Learned estimates of DFT results for possibly hypothetical materials

Na5O6Rb7 (space group Amm2, orthorhombic)
functional: ML-r2SCAN with spin–orbit coupling
SOC-induced conduction-band spin splitting: 0 meV

MgAs2Te4 (space group R-3m)
functional: ML-r2SCAN with spin–orbit coupling
SOC-induced conduction-band spin splitting: 0 meV

BiGaO6SrTi (space group Pm, monoclinic)
functional: ML-r2SCAN with spin–orbit coupling
SOC-induced conduction-band spin splitting: 12 meV

H6IrNaSr (space group F-43m, cubic)
functional: ML-r2SCAN with spin–orbit coupling
SOC-induced conduction-band spin splitting: 0 meV

Ca2K4P4Sn (space group Cc, monoclinic)
functional: ML-r2SCAN with spin–orbit coupling
SOC-induced conduction-band spin splitting: 0 meV

BaPo2B32SbSe33 (space group Ccc2)
functional: ML-r2SCAN with spin–orbit coupling
SOC-induced conduction-band spin splitting: 0 meV

Mg3Te2I2 (space group C2/m)
functional: ML-r2SCAN with spin–orbit coupling
SOC-induced conduction-band spin splitting: 0 meV

C12H10Bi2O7S2Zn2 (space group P-1, triclinic)
functional: ML-r2SCAN with spin–orbit coupling
SOC-induced conduction-band spin splitting: 0 meV

Ba4Cs2Ga2NpO14Sc2 (space group P-1, triclinic)
functional: ML-r2SCAN with spin–orbit coupling
SOC-induced conduction-band spin splitting: 0 meV

H2O6P2Pa (space group P-3m1, trigonal)
functional: ML-r2SCAN with spin–orbit coupling
SOC-induced conduction-band spin splitting: 0 meV

Mg2VAsS3O3 (space group C2/m)
functional: ML-r2SCAN with spin–orbit coupling
SOC-induced conduction-band spin splitting: 0 meV

Ba2VH6 (space group Fm-3m)
functional: ML-r2SCAN with spin–orbit coupling
SOC-induced conduction-band spin splitting: 0 meV

Au3Br12InK5Rb (space group R-3, rhombohedral)
functional: ML-r2SCAN with spin–orbit coupling
SOC-induced conduction-band spin splitting: 0 meV

HNaSbY (space group P-4, tetragonal)
functional: ML-r2SCAN with spin–orbit coupling
SOC-induced conduction-band spin splitting: 0 meV

Ge6H13InO3 (space group P1, triclinic)
functional: ML-r2SCAN with spin–orbit coupling
SOC-induced conduction-band spin splitting: 3 meV

CuF2O2SbSe2 (space group P4mm, tetragonal)
functional: ML-r2SCAN with spin–orbit coupling
SOC-induced conduction-band spin splitting: 0 meV